Estimates, from a fitted model

# ML-estimated band gap energy [eV]; ML-estimated volume per atom [Å³]; ML-estimated melting point T_m [K]; ML-estimated energy of formation [eV/atom]
Cs2Rb3LiIBr5 5.86 39.7 823 -1.94
Bi4Br0.8Cl0.2I3O4 1.75 23.5 918 -1.05
NaHfAgTe3 0.72 28.1 1147 -0.78
GdTi2OsO6 0.87 11.53 1838 -2.86
KIn0.8Ce0.2S2 2.47 27.0 1188 -1.33
K2Mg3Te4 3.08 34.0 1203 -1.17
NaMnW2O8 2.42 12.07 1343 -2.22
LiNb2PS10 1.70 22.5 955 -0.77
Pb0.25Sr0.75NO2Br 3.49 18.85 864 -1.33
Ag0.9Rb0.1Br 2.30 26.6 685 -0.64
Gd1.2Y2.8Ge3S6O6 3.28 18.13 1530 -2.30
Rb0.1Cs0.9PbI3 1.85 45.8 746 -1.07
LaAgSe2 1.74 25.7 1535 -1.49
H0.99Na0.01S2 2.93 18.51 325 -0.04
Cu(GeS2)2 1.49 20.4 920 -0.41
AlAgP2S6 2.83 20.5 931 -0.57